Short answer: ML-estimated total thermal conductivity of ZnGeO3 is 7.3 W/mK.
As a reference point, ordered Si0.5Ge0.5O2 (space group I4_1/a) has an ML-estimated thermal conductivity λ of 0.98 W m⁻¹ K⁻¹.
CoBiS; ML-estimated total thermal conductivity; 43 W/(m K)
Sm3Al5Te12 possesses an ML-estimated thermal conductivity of 0.55 W/(m K).
Ho0.05Y0.95Si1.67 has an ML-estimated thermal conductivity that is 0.156 W/(cm K).
Cu0.05K1.95NiAs2 (space group Cmcm) possesses an ML-estimated thermal conductivity of 1.12 W/m·K.
Product: ZrSSn
ML-estimated thermal conductivity: 23 W/(m K)
Among its properties, Al0.1In1.9S3 has an ML-estimated thermal conductivity k of 1.8 W/(m K).